Estimated by a model fitted to DFT

crystal; symmetry; case; theory; remark; result
hexagonal germanium(IV) oxide; -; complex formed by a S dopant on an O site and an Y dopant on a Ge site; estimated HSE06; shallow levels aren't counted; (0/1-) CTL above the VBM 2.94 eV
tetragonal strontium titanium trioxide; I4/mcm; complex formed by a Ga dopant on a Ti site and a Mn dopant on a Ti site; ML-predicted HSE06; -; binding energy Eb for neutral pair from neutral constituents (energy released on pairing) 0.5 eV
alpha-quartz SiO2; P3221; Zn on Si's site next to interstitial Cu; ML-predicted HSE06; shallow levels aren't counted; (1-/3-) CTL above the VBM 7.46 eV
baddeleyite-type hafnium(IV) oxide; -; complex formed by a Be dopant on a Hf site and an interstitial Na atom; estimated HSE06; -; binding energy Eb for Be_{Hf}^2- + Na_{i}^1+ → (Be_{Hf}-Na_{i})^1- (energy released on pairing) 1.74 eV
α-aluminum(III) oxide; R-3c; complex formed by a Zr dopant on an Al site and an interstitial K atom; ML-HSE06; -; binding energy Eb for Zr_{Al}^1- + K_{i}^0 → (Zr_{Al}-K_{i})^1- (energy released on pairing) 1.68 eV
3C-SiC; F-43m; F on Si's site next to a vacancy of C; ML-predicted HSE06; -; binding energy Eb for F_{Si}^1+ + Vac_{C}^2+ → (F_{Si}-Vac_{C})^3+ (energy released on pairing) 1.3 eV
gallium monoarsenide; -; complex formed by an Y dopant on a Ga site and an interstitial N atom; ML-HSE06; -; binding energy Eb for Y_{Ga}^0 + N_{i}^0 → (Y_{Ga}-N_{i})^0 (energy released on pairing) 0.35 eV
bixbyite diindium trioxide; -; complex formed by a Ca dopant on an In site and an interstitial F atom; estimated HSE06; -; binding energy Eb for Ca_{In}^1- + F_{i}^0 → (Ca_{In}-F_{i})^1- (energy released on pairing) 0.55 eV
monoclinic ZrO2; P21/c; S on O's site next to Zn on Zr's site; ML-predicted HSE06; -; binding energy Eb for Fermi energy at the conduction band edge (energy released on pairing) 1.09 eV
ZnTe; F-43m; Pd migration by the interstitial mechanism, zinc-blende, charge +1; ML-HSE06; -; migration barrier 0.31 eV
β-Ga2O3; C2/m; Na on Ga's site next to P on O's site; surrogate HSE06; shallow levels aren't counted; (5+/3+) CTL above the VBM 1.9 eV
indium gallium zinc oxide; P2/m; complex formed by a Ca dopant on an In site and a Nb dopant on a Ga site, chemically ordered alloy; surrogate HSE06; -; binding energy Eb for neutral pair from neutral constituents (energy released on pairing) 3.26 eV
calcium difluoride; Fm-3m; complex formed by an As dopant on a Ca site and a F vacancy defect; ML-HSE06; -; binding energy Eb for As_{Ca}^2+ + Vac_{F}^1+ → (As_{Ca}-Vac_{F})^3+ (energy released on pairing) -0.33 eV
2H-tungsten(IV) sulfide; P63/mmc; complex formed by an Al dopant on a W site and an interstitial Co atom; surrogate HSE06; -; binding energy Eb for neutral pair from neutral constituents (energy released on pairing) 2.09 eV
h-boron nitride; P63/mmc; complex formed by an In dopant on a B site and an interstitial Cr atom; ML-HSE06; -; binding energy Eb for Fermi energy at the conduction band edge (energy released on pairing) 1.91 eV
beryllium monoxide; P63mc; Fe interstitial migration, wurtzite, +3 charge state; surrogate r2SCAN; -; migration barrier 1.61 eV
C-type yttrium sesquioxide; -; complex formed by a Cd dopant on an Y site and a Cu dopant on an Y site; ML-HSE06; shallow levels aren't counted; (1-/2-) CTL below the CBM 3.79 eV
hexagonal lanthanum sesquioxide; -; complex formed by a Mn dopant on a La site and a Sr dopant on a La site; estimated HSE06; -; binding energy Eb for Mn_{La}^2- + Sr_{La}^1- → (Mn_{La}-Sr_{La})^3- (energy released on pairing) -0.05 eV
HfSiO4; I41/amd; B on Hf's site next to interstitial Be; surrogate HSE06; -; binding energy Eb for B_{Hf}^1- + Be_{i}^2+ → (B_{Hf}-Be_{i})^1+ (energy released on pairing) 2.92 eV
rhombohedral lanthanum aluminium oxide; -; complex formed by a Hf dopant on an Al site and a Ta dopant on a La site; estimated HSE06; shallow levels aren't counted; (1+/0) CTL above the VBM 4.91 eV
CdTe; F-43m; N migration by the interstitial mechanism, zinc-blende, charge 0; ML-HSE06; -; migration barrier 0.93 eV
gallium(III) antimonide; -; complex formed by a C dopant on a Sb site and a Sn dopant on a Ga site; ML-estimated HSE06; -; binding energy Eb for C_{Sb}^1- + Sn_{Ga}^1+ → (C_{Sb}-Sn_{Ga})^0 (energy released on pairing) 0.34 eV
zinc monoselenide; -; Hf interstitial migration, +3 charge state; ML-estimated r2SCAN; -; migration barrier 1.46 eV
ZnS; F-43m; Li migration by the interstitial mechanism, zinc-blende, charge +1; surrogate r2SCAN; -; migration barrier 0.58 eV